Estimated by a model fitted to DFT

estimated r²SCAN+rVV10 run on cubic PbTe(110) on top of cubic ScAuSn(110) finished: interface separation energy = 1.64 J/m²
estimated r²SCAN+rVV10 run on orthorhombic YSi(010) on top of cubic RbGeI₃(110) (remark: this method failed a lab check: work of separation) finished: interface separation energy = 1.28 J/m²
estimated r²SCAN+rVV10 run on Pm-3m NdZn(110) on I-42m NiSi3P4(102) (remark: this method failed a lab check: work of separation) finished: interface separation energy = 2.09 J/m²
estimated r²SCAN+rVV10 run on trigonal CaMg₂As₂(0001) on top of tetragonal Sr₄As₂O(101) finished: interface separation energy = 0.79 J/m²
estimated r²SCAN+rVV10 run on hexagonal Ta₂GaC(0001) on top of cubic K₂Se(111) (remark: this method failed a lab check: work of separation) finished: interface separation energy = 0.51 J/m²
estimated r²SCAN+rVV10 run on D022 NbGa₃(001) on top of orthorhombic TlAgTe(100) (remark: this method failed a lab check: work of separation) finished: interface separation energy = 1.11 J/m²
estimated r²SCAN+rVV10 run on Pd(001) on Al2SiO5(101) (andalusite structure) (remark: this method failed a lab check: a work of adhesion's change between two substrates) finished: work of interfacial separation per unit area = 1.03 J/m²
estimated r²SCAN+rVV10 run on rhombohedral BiAlO₃(11-20) on top of spinel MgSc₂S₄(110) finished: interface separation energy = 1.46 J/m²